Estimated by a model fitted to DFT

ML-r2SCAN+rVV10 predicts that a RuB2 (100)/CuSbS2 (001) stack (remark: this method failed a lab check: work of separation) has a work of separation W_sep of 1.4 J/m^2.
ML-r2SCAN+rVV10 predicts that a VH2 (111)/Pd3Te2 (110) stack has a work of separation W_sep of 1.67 J/m^2.
ML-r2SCAN+rVV10 gives the LaInO3 (010)/AgMg (110) interface (remark: this method failed a lab check: a work of adhesion's change between two substrates) a work of separation W_sep of 2.57 J/m^2.
ML-r2SCAN+rVV10 gives a Ti3InN (100)/CdSnP2 (100) stack (remark: this method failed a lab check: work of separation) a work of separation W_sep of 2.51 J/m^2.
ML-r2SCAN+rVV10 predicts that a Mo (110)/Cu2ZnGeS4 (001) stack (remark: this method failed a lab check: work of separation) has a work of separation W_sep of 2.23 J/m^2.
ML-r2SCAN+rVV10 predicts that a Zr3AlN (001)/YSF (0001) stack (remark: this method failed a lab check: work of separation) has a work of separation W_sep of 1.24 J/m^2.
ML-r2SCAN+rVV10 gives a LaCu2 (10-11)/WC (10-11) stack a work of separation W_sep of 3.09 J/m^2.
ML-r2SCAN+rVV10 predicts that a Pt (100)/Gd3GaO6 (110) stack (remark: this method failed a lab check: work of separation) has a work of separation W_sep of 1.66 J/m^2.